Surrogate-model predictions for materials that may not exist

We ran ML-r2SCAN on K2BaCr2O8 (R-3m) and found that its Debye temperature is 310 K.
We ran ML-r2SCAN+rVV10 on N16H15Br3Se2 (P-1) and found that its hole DOS effective mass is 8 mₑ.